These calculated values have been blurred a little, so none is exact

4H-SiC [P63mc], O atom at an interstitial site beside a Ge_Si substitution by approximate HSE06 => binding energy for all-neutral constituents -0.01 eV
diamond cubic Si [Fd-3m], Pt_Si substitution next to Te at a Si site by approximate HSE06 => binding energy in the neutral charge state 1.86 eV
wurtzite GaN, B on Ga's site next to Cd on Ga's site by approximate HSE06 => neutral binding energy 0.29 eV
HfO2 [Pca21], complex of Sr on the Hf sublattice and the N_O substitutional defect at nearest-neighbour separation by approximate HSE06 => binding energy evaluated at mid-gap -1.05 eV
α-quartz SiO2, complex of a C_Si substitution and interstitial K by approximate HSE06 => binding energy (Fermi level at the valence band's top) 0.19 eV
zinc-blende GaAs [F-43m], nearest-neighbor pair of substitutional zinc on the gallium sublattice and a Cu_Ga substitution by approximate HSE06 => E_B (neutral) 0.62 eV
HfZrO4 [Pc], complex of a F_O substitution and substitutional Si on the Hf sublattice, an ordered alloy by approximate HSE06 (remark: some electrons of Si_Hf(-2) may be the host's own) => binding energy of the complex formed via F_O(+1) + Si_Hf(-2) → F_O–Si_Hf(-1) 0.85 eV
InGaZnO4 [P2/m], complex of Li in place of one Zn atom and a N_O substitution, an ordered alloy by approximate HSE06 => binding energy of the complex formed via Li_Zn(-1) + N_O(0) → Li_Zn–N_O(-1) 0.21 eV